The ML-estimated heat of formation of I₄Se [P31c] is -0.10 eV atom⁻¹.

The ML-estimated heat of formation of SSi₂ is -0.22 eV atom⁻¹.